Estimates, from a fitted model

For each compound: ML-estimated low-frequency dielectric constant; ML-estimated thermal conductivity [W/m·K]; ML-estimated bulk modulus [gigapascals]; ML-estimated Debye temperature [kelvin]
FeAl₂Se₄: 9.2 2.94 40.6 250
PbTi₀.₄Sn₀.₆O₃: 690 2.27 109 310
Ge3N4O3Sm2: 12.6 6.2 130 460
Na₂GaH₄BrO₄: 6.1 1.74 30.9 320
Dy2OSe2: 18.2 2.03 85 250
F: 2.82 2.33 4.01 160
Ca₂LaNbNi₂O₈: 22.7 1.99 134 480
Ag2O15V4Zn4: 12.2 1.45 109 380
NbIO₂: 17.4 2.94 48.1 250
LaMgGaTe₄: 14.9 0.82 33.0 190
KNaCrO4: 6.8 2.05 31.6 330
Rb2SrV4O12: 9.4 1.53 42.3 310
SrZrSi5Fe4O17: 9.7 2.21 126 550
Ca₂MgGe₂O₇: 12.8 2.35 90 370
Ca₀.₇₁Sr₀.₂₉MnO₃: 36.4 2.48 177 610
La₇TaMnNi₃O₁₈: 25.5 2.02 150 400